Neither calculated nor measured, every value below is a machine-learned model's estimate of what the named method would find. Some random noise has been added.

Note on the nearest-neighbour configuration of a single Co interstitial and a single vanadium atom replacing Ge in germanium: pair stabilization energy (energy saved by combining two neutral defects into a neutral complex) with surrogate HSE06 is 1.34 eV.
For a system consisting of the Ru-on-Ge substitution next to Zn at an interstitial site in SiGe (F-43m), the surrogate HSE06 pair binding energy (neutral charge states, negative if unbound) is about 1.8 eV.
Next is SiGe, ordered as zinc blende (the real alloy is random) containing one Ag atom in place of a host Ge atom and interstitial Co as nearest neighbours (remark: all defects neutral), where surrogate HSE06 puts the binding energy at 1.43 eV.
We consider substitutional Ru on the Si site in the first coordination shell of a single Nb atom replacing Si in SiGe (F-43m), for which the surrogate HSE06 defect binding energy (pair and separate parts all uncharged, positive means bound) is 1.20 eV.
Note that the surrogate HSE06 neutral-interstitial binding energy for Si (Fd-3m) containing the Cl_i defect attached to a vacancy whose nearest neighbours include four Ga is 5.9 eV.
Within the surrogate HSE06 approximation, the pair binding energy for the 1NN complex of the W interstitial with Pt on the Si sublattice in SiGe (F-43m) (remark: all defects neutral) takes the value 1.5 eV.
Surrogate HSE06 puts the attachment energy (one extra neutral interstitial joining a neutral cluster, positive if bound) for the BV complex in silicon after capturing Pd at an interstitial site at 4.5 eV.
Turning to one Cu atom in an interstitial position bound to a cluster of two Sn substituted next to a vacancy in silicon (remark: all defects neutral), the surrogate HSE06 stepwise interstitial binding energy amounts to about 2.4 eV.
If surrogate HSE06 is used for the complex formed when interstitial Co joins a vacancy decorated with four P on adjacent substitutional sites in germanium (remark: all defects neutral), the resulting interstitial trapping energy is about 3.6 eV.
For the neutral binding energy (referenced to the two isolated neutral defects, positive if pairing is favoured) for SiGe with an extra Fe atom between lattice sites sitting right next to C at a site normally held by Si, the surrogate HSE06 value is about 0.3 eV.
If you need the interstitial-to-cluster binding energy for the TeV complex in Ge with one Ti atom in an interstitial position attached (remark: all defects neutral), surrogate HSE06 gives about 2.7 eV.
With the surrogate HSE06 functional, the defect binding energy (pair and separate parts all uncharged, positive means bound) for Co at an interstitial site paired with Ag on a host lattice site at nearest-neighbour distance in germanium works out to about 1.0 eV.
Our surrogate HSE06 estimate of the interstitial trapping energy (energy before capture minus energy after, neutral charge states throughout) for the complex formed when a single Pt interstitial joins the SnV cluster in Si (Fd-3m) is 4.0 eV.
For reference, the surrogate HSE06 association energy (energy released on pairing, with all species neutral) for SiGe, ordered as zinc blende (the real alloy is random) with Sr substituting for Si sitting right next to the Fe interstitial is 2.08 eV.
